# Neural-network predictions for materials that may not exist

ML-r2SCAN+U gives Sc2Hf2O7 (space group C2/m) a highest phonon frequency of 935 cm-1. ML-r²SCAN gives LaPtSi (space group I41md) a highest phonon frequency of 339 cm-1. ML-r²SCAN predicts that Nb4Ti2Si5 (space group Ibam) has a highest phonon frequency of 460 cm-1. ML-r²SCAN predicts that Li2Tl2B2O5 (space group Cmcm) has a highest phonon frequency of 1399 cm-1. ML-r²SCAN gives VMg8P7O28 (space group C2/c) a highest phonon frequency of 1242 cm-1. ML-r²SCAN predicts that V2CaAg2BaO8 (space group P-3) has a highest phonon frequency of 915 cm-1. ML-r2SCAN+rVV10 gives Hf2OS3 (space group P-3m1) a highest phonon frequency of 572 cm-1. ML-r²SCAN gives GdO2H2Cl (space group P21/m) a highest phonon frequency of 3768 cm-1. ML-r²SCAN predicts that ZnCrTe4Pd (space group F-43m) has a highest phonon frequency of 231 cm-1. ML-r²SCAN predicts that Zn3Ru (space group P42/mnm) has a highest phonon frequency of 274 cm-1. ML-r²SCAN gives SnLiNaS2 (space group Cmc21) a highest phonon frequency of 423 cm-1. ML-r²SCAN predicts that RhPd8Fe3Ga21Sr7 (space group Cmmm) has a highest phonon frequency of 254 cm-1. ML-r²SCAN gives Al4Mn2Sc (space group Immm) a highest phonon frequency of 397 cm-1. ML-r2SCAN+rVV10 predicts that In2NaKCs4As4 (space group P21) has a highest phonon frequency of 211 cm-1. ML-r²SCAN predicts that Co7Y14Si15Ge3 (space group R-3m) has a highest phonon frequency of 393 cm-1. ML-r2SCAN+rVV10 predicts that PtS2Br2 (space group C2/m) has a highest phonon frequency of 427 cm-1. ML-r2SCAN+rVV10 predicts that TiBeN2 (space group P-4m2) has a highest phonon frequency of 920 cm-1. ML-r2SCAN+U predicts that BiMnAl2O6 (space group P-1) has a highest phonon frequency of 827 cm-1. ML-r2SCAN+U gives VFeF5 (space group C2/c) a highest phonon frequency of 676 cm-1. ML-r²SCAN gives CuMn2F6 (space group Cmce) a highest phonon frequency of 543 cm-1. ML-r²SCAN predicts that Mn2SrAs2 (space group I4/mmm) has a highest phonon frequency of 253 cm-1. ML-r2SCAN+U predicts that Fe2(AsO4)Cl (space group P21/m) has a highest phonon frequency of 915 cm-1. ML-r2SCAN+U predicts that FeK3Na2O4 (space group Pnnm) has a highest phonon frequency of 640 cm-1. ML-r2SCAN+U predicts that CoPb14NiO16 (space group P4/mmm) has a highest phonon frequency of 597 cm-1.